Output of a DFT surrogate for materials that may not exist.

crystal  space group  case  theory  remark  result
LiSb3O8  P21/c  -  ML-r2SCAN  -  bulk elastic modulus 146 GPa
melt-quenched amorphous Al27As5Se68  -  -  ML-r2SCAN+D3  a learned potential made the glass  per-atom formation energy -0.55 eV/atom
Cu2B3N3I2  P321  (10-11) surface  ML-BEEF-vdW, on RPBE's structures  -  adsorption energy ΔE_ads of CO calculated with the BEEF-vdW functional -0.87 eV
Na2PdO2Cl2  Pmma  -  ML-r2SCAN+rVV10  -  bulk elastic modulus 40.5 GPa
As3ZrO6  Imm2  (011) surface plane  ML-r2SCAN+rVV10  -  E_vac − E_VBM 5.97 eV
ZnO/Al0.6875Ga0.3125N heterojunction, pseudomorphic on GaN(0001)  -  -  ML-HSE06+SOC  this method failed a lab check  valence band offset of ZnO with respect to Al0.6875Ga0.3125N 0.50 eV
R-3m CsICl2(01-12) on F-43m InP(100), fit 2  -  -  ML-r2SCAN+rVV10  this method failed a lab check  work of separation W_sep 0.72 J m⁻²
Cs2NaRuCl6  P-3m1  -  ML-HSE06  -  predicted band-gap energy 2.13 eV
melt-quenched amorphous 36SiO2·32ZrO2·32BaO  -  -  ML-r2SCAN+rVV10  a learned potential made the glass  density 4.41 g/cc
MgZn2Se3  P-1  -  ML-r2SCAN  without LO-TO splitting  highest optical phonon frequency at Γ 306 cm-1
Ho9Ti2Ni3Ru2  Immm  -  ML-r2SCAN  -  shear modulus 33.6 GPa
F-43m InP(110) on F-43m GaP(110)  -  -  ML-r2SCAN+rVV10 with HSE06 band edges  -  valence band offset of InP with respect to GaP -0.04 eV
melt-quenched amorphous 87.2HfO2·6.4Ta2O5·6.4SiO2  -  -  ML-r2SCAN+rVV10  a learned potential made the glass  density 8.89 g/cc
NaGaSb2  P21/c  -  ML-r2SCANh  without LO-TO splitting  highest optical phonon frequency at Γ 218 cm-1
Ba7Sc6Zn5B12Ir13  C2/m  (101) surface  ML-RPBE  -  S adsorption energy (RPBE) -2.43 eV
melt-quenched amorphous Ga10Ge26Te42Se22  -  -  ML-r2SCAN+rVV10  a learned potential made the glass  modulus of elasticity in tension 23.6 GPa
melt-quenched amorphous Ga36S64  -  -  ML-r2SCAN+D3  a learned potential made the glass  per-atom formation energy -0.64 eV/atom
ZnInGaAs2S  I-4m2  -  ML-HSE06  -  heat of formation -0.53 eV/atom
Hf3AlGa  Cmcm  Al_Hf + Hf_Al antisite pair, charge: 0  ML-r2SCAN  -  antisite pair formation energy (nearby sites) 1.88 eV
Pd(100)/SnO monolayer junction  -  -  ML-r2SCAN+rVV10 with HSE06 band edges  this method failed a lab check  n-type SBH 2.08 eV
P4S10 (phosphorus(V) sulfide)  P-1  -  ML-r2SCAN  -  effective mass (holes) 2.77 m_0
amorphous Se61Y39 oxide  -  -  ML-r2SCAN  a learned potential made the glass  per-atom formation energy -2.27 eV/atom
Sc6Ru5Ag  Immm  -  ML-r2SCAN  -  heat of formation -0.55 eV/atom
V8Ga  Cmmm  -  ML-r2SCAN  -  heat of formation -0.09 eV/atom